Calculated results with some random noise added

approximate HSE06 run on α-quartz SiO2, Sn at a Si site paired with a F_i interstitial (remark: Sn_Si–F_i can rearrange into a lower defect) finished: 0/-1 charge-state transition energy above the VBM = 1.77 eV
approximate HSE06 run on bulk hexagonal BN, one C atom in place of a host N atom immediately neighbouring Si on the B sublattice finished: +1/0 thermodynamic level (from VBM) = 1.56 eV